In and Cd on each other's sites in Y3In3Cd8 (Immm) (charge: 0) was studied in ML-r²SCAN, where its ΔE for site exchange of a nearby atom pair equals 0.00 eV.
The Ag–Sb antisite pair in BaAgSb (barium silver antimonide) (#194) (charge: 0) was studied in ML-r2SCAN+rVV10, where its ΔE for site exchange of a nearby atom pair equals 2.39 eV.
Cd and Si on each other's sites in Cs3Cd2Si4 (P-4m2) (charge: 0) was studied in ML-r²SCAN, where its ΔE for site exchange of a nearby atom pair equals 0.40 eV.
Within ML-r²SCAN, the Ti–V antisite pair in Ti-V compound TiV3 (#225) (charge: 0) is found to have a ΔE for site exchange of a nearby atom pair of -0.05 eV.
The Mg–V antisite pair in Mg3V2O8 (magnesium orthovanadate) (#64) (charge: 0) was studied in ML-r²SCAN, where its ΔE for site exchange of a nearby atom pair equals 4.87 eV.
Within ML-r²SCAN, the C–Ga antisite pair in Ga4C3 (gallium carbide) (#166) (charge: 0) is found to have a ΔE for site exchange of a nearby atom pair of 4.11 eV.
Within ML-r²SCAN, Nb and Sb on each other's sites in NbSiSb (F-43m) (charge: 0) is found to have a ΔE for site exchange of a nearby atom pair of 3.93 eV.
Within ML-r²SCAN, the Ge–Zr antisite pair in Zr3GeO8 (#121) (charge: 0) is found to have a ΔE for site exchange of a nearby atom pair of 1.32 eV.